# A fitted model's guesses for real and hypothetical materials

We ran ML-r2SCAN+rVV10 on amorphous C85H15 at 2.362 g/cm³ (remark: a learned potential made the glass) and found that its formation energy per atom is 0.46 eV per atom.
We ran ML-r2SCAN+rVV10 on amorphous Ge52Sb14Se17Te17 (remark: a learned potential made the glass) and found that its formation energy per atom is 0.04 eV per atom.
When amorphous Y39Si24B20N17 oxide is calculated with ML-r2SCAN+rVV10 (remark: a learned potential made the glass), the formation energy per atom is -3.10 eV per atom.
When (Ta₂O₅)₀.₃₃₁(SrO)₀.₅₉₂(P₂O₅)₀.₀₇₇ glass is calculated with ML-r2SCAN+rVV10 (remark: a learned potential made the glass), the formation energy per atom is -3.18 eV per atom.
When (TiO₂)₀.₇₅(Nb₂O₅)₀.₁₃₈(Bi₂O₃)₀.₁₁₃ glass is calculated with ML-r2SCAN+rVV10 (remark: a learned potential made the glass), the formation energy per atom is -2.91 eV per atom.
We ran ML-r2SCAN on non-crystalline Ir₆₉Y₁₈B₁₃ (at.%) (remark: a learned potential made the glass) and found that its formation energy per atom is -0.39 eV per atom.
We ran ML-r2SCAN on non-crystalline Al₇₃Cu₂₇ (at.%) (remark: a learned potential made the glass) and found that its formation energy per atom is -0.04 eV per atom.
When amorphous Si88Ge10La2 oxide is calculated with ML-r2SCAN+rVV10 (remark: a learned potential made the glass), the formation energy per atom is -2.86 eV per atom.
When (HfO₂)₀.₇₈₅(SiO₂)₀.₁₆₈(Al₂O₃)₀.₀₄₇ glass is calculated with ML-r2SCAN+rVV10 (remark: a learned potential made the glass), the formation energy per atom is -3.55 eV per atom.
When Ge₂₀As₁₉Se₆₁ glass (at.%) is calculated with ML-r2SCAN+rVV10 (remark: a learned potential made the glass), the formation energy per atom is -0.13 eV per atom.
When non-crystalline Pt₆₃Ni₂₈Co₉ (at.%) is calculated with ML-r2SCAN (remark: a learned potential made the glass), the formation energy per atom is -0.08 eV per atom.
When (Al₂O₃)₀.₇₆(Nb₂O₅)₀.₂₄ glass is calculated with ML-r2SCAN+rVV10 (remark: a learned potential made the glass), the formation energy per atom is -3.12 eV per atom.
We ran ML-r2SCAN+rVV10 on (HfO₂)₀.₆₆(ZnO)₀.₃₄ glass (remark: a learned potential made the glass) and found that its formation energy per atom is -3.17 eV per atom.
When amorphous Ni60H27N13 at 1.626 g/cm³ is calculated with ML-r2SCAN+rVV10 (remark: a learned potential made the glass), the formation energy per atom is 0.18 eV per atom.
We ran ML-r2SCAN on non-crystalline Co₅₉Ti₁₅Al₅Si₂₁ (at.%) (remark: a learned potential made the glass) and found that its formation energy per atom is -0.27 eV per atom.
When Cu₁₀Nb₅As₁₇Te₆₈ glass (at.%) is calculated with ML-r2SCAN+rVV10 (remark: a learned potential made the glass), the formation energy per atom is 0.03 eV per atom.